| compound | theory | remark | work of separation [J/m²] |
|---|---|---|---|
| hexagonal MoS2(0001) covered by CuAl2(110) | ML-r²SCAN+rVV10 | this method failed a lab check | 0.57 |
| Cu3Sn(100) covered by Ba2CaWO6(001) | ML-r²SCAN+rVV10 | this method failed a lab check | 1.14 |
| Bi2Se3O10(110) covered by Nb3B4(001) | ML-r²SCAN+rVV10 | this method failed a lab check | 3.59 |
| P-43m Cu3TaS4(110) on Fm-3m SnTe(110) | ML-r²SCAN+rVV10 | this method failed a lab check | 0.64 |